About these data: all values are estimated by a machine-learned model of the named method and are neither calculated nor measured. Some random noise has been added.

For an interstitial vanadium atom trapped by a complex of one vacancy and two As on adjoining lattice sites in silicon, the attachment energy (one extra neutral interstitial joining a neutral cluster, positive if bound) expected from ML-predicted HSE06 is 2.7 eV.
Within the ML-predicted HSE06 approximation, the defect-pair binding energy (all species neutral, positive for attraction) for a complex of substitutional In on the Ge site and the Re-on-Ge substitution at nearest-neighbour separation in SiGe takes the value 0.6 eV.
The neutral binding energy (referenced to the two isolated neutral defects, positive if pairing is favoured) obtained with ML-predicted HSE06 for Hf substituting for Ge directly beside the W-on-Ge substitution in SiGe (F-43m) is 0.5 eV.
Based on ML-predicted HSE06, the trap binding energy (last interstitial only, all species neutral, positive if trapped) for Si containing one Ti atom in an interstitial position attached to the dopant-decorated vacancy Sn3V is estimated at 1.8 eV.
Note on the 1NN complex of a single C atom replacing Ge with a single Na interstitial in SiGe, ordered as zinc blende (the real alloy is random): binding energy (neutral pair relative to its separate neutral parts, positive if bound) with ML-predicted HSE06 is -0.19 eV.
For Si containing Ru at an interstitial site attached to a dopant-vacancy complex of composition Te4V, the interstitial detachment energy (cost of moving the added interstitial far from the cluster, all species neutral) expected from ML-predicted HSE06 is about 0.9 eV.
